{"compound": "AgGaCl3", "space_group": "P21/m, No. 11", "method": "ML-r2SCAN+rVV10", "compressional wave velocity [km s⁻¹]": 2.65}
{"compound": "SrCa2Mg6P6", "space_group": "I4/mmm, No. 139", "method": "ML-DFT (r2SCAN)", "compressional wave velocity [km s⁻¹]": 6.54}
{"compound": "Ni3Pb2Se2", "space_group": "R-3m, No. 166", "method": "ML-DFT (r2SCAN)", "compressional wave velocity [km s⁻¹]": 3.25}
{"compound": "W6O", "space_group": "Cmmm, No. 65", "method": "ML-DFT (r2SCAN)", "compressional wave velocity [km s⁻¹]": 5.16}
{"compound": "Ba3YB9O18", "space_group": "P63/m, No. 176", "method": "ML-DFT (r2SCAN)", "compressional wave velocity [km s⁻¹]": 5.09}
{"compound": "TiGa3Si2", "space_group": "Cmc21", "method": "ML-DFT (r2SCAN)", "compressional wave velocity [km s⁻¹]": 5.86}
{"compound": "Nb4In3MoS14", "space_group": "I4/mmm", "method": "ML-r2SCAN+rVV10", "compressional wave velocity [km s⁻¹]": 4.82}
{"compound": "CaYSn", "space_group": "P63/mmc, No. 194", "method": "ML-DFT (r2SCAN)", "compressional wave velocity [km s⁻¹]": 4.43}
{"compound": "Nb16Ga7SnRh8", "space_group": "Cm", "method": "ML-DFT (r2SCAN)", "compressional wave velocity [km s⁻¹]": 5.71}
{"compound": "Y9Hf3Al13Zn3Au3", "space_group": "P-3m1, No. 164", "method": "ML-DFT (r2SCAN)", "compressional wave velocity [km s⁻¹]": 5.05}
{"compound": "La2Cu4GaMg3", "space_group": "P-4m2", "method": "ML-DFT (r2SCAN)", "compressional wave velocity [km s⁻¹]": 3.86}
{"compound": "Ga2Sc3S6", "space_group": "R32", "method": "ML-r2SCAN+rVV10", "compressional wave velocity [km s⁻¹]": 4.91}